Machine-learning estimates, not calculations

According to ML-estimated HSE06, a nearest-neighbor pair of a H atom at an interstitial site and Mn replacing a Hf atom in monoclinic HfO2 in P21/c has a binding energy of the neutral pair of 4.25 eV.